Machine-learned estimates follow: all values approximate what the named method would give, and none is a calculation or measurement. Some random noise has been added.

System: Bi on Si's site next to interstitial H in ZrSiO4 (I41/amd); functional: ML-predicted DFT-HSE06; binding energy (positive if they attract) (between neutral defects): 1.93 eV.
Estimated separation energy per unit area (after relaxation, impurity kept on the side that minimizes the energy) for copper(001) on dimolybdenum carbide (111) with 10.2 Cl atoms per square nanometre between them (remark: not checked against measurements) (ML-predicted DFT-r2SCAN): 0.61 J m⁻².
For reference, the ML-predicted DFT-HSE06 vacancy-dopant cluster binding energy (amount by which the neutral cluster lies below all its isolated neutral parts) for a dopant-vacancy complex of composition In2Be2V in silicon-I is 6.0 eV.
The ML-predicted DFT-HSE06 functional places the binding energy for neutral pair from neutral constituents (energy cost of separating the pair) for O(As)-Hf(i) in cubic gallium arsenide at 1.5 eV.
This section concerns a single Se3V defect in diamond-cubic Ge (Fd-3m) after capturing the Hf_i defect, whose interstitial detachment energy (cost of moving the added interstitial far from the cluster, all species neutral) in ML-predicted DFT-HSE06 is about 2.18 eV.
Question: For the Mo interstitial located at the germanium(110)/lanthanum monogermanide (relaxed from COD 7222537) boundary (remark: an idealized interface), what is the dopant segregation energy (best interface site relative to the semiconductor interior, negative if the interface is preferred) in ML-predicted DFT-r2SCAN? Answer: -1.9 eV.
For tungsten(110)/Mo-terminated dimolybdenum boride (001) with 0.89 ML of P between film and substrate (remark: not checked against measurements), the work of separation expected from ML-predicted DFT-r2SCAN is 2.91 J m⁻².
We report the ML-predicted r²SCAN+rVV10 relaxed work of separation (impurity left on the energetically preferred surface) for magnesium(0001) bonded to yttrium monosilicide (010) with B at 3.1 atoms per nm² in between (remark: this method has passed no lab check, and failed one on pairs that react) as about 1.9 J m⁻².
